Estimates from a network trained on simulations for possibly hypothetical materials:

Calculations on K0.5Ag0.5NbO3/CaSnO3 on SrTiO3(001) with an ML model of a dielectric-dependent hybrid with spin–orbit coupling (remark: this method failed a lab check) yield a conduction band step from K0.5Ag0.5NbO3 to CaSnO3 of 1.38 eV.

Calculations on BaZrSiO5 (C2/c) with ML-DFT (r2SCAN) yield an optical permittivity ε_opt of 3.57.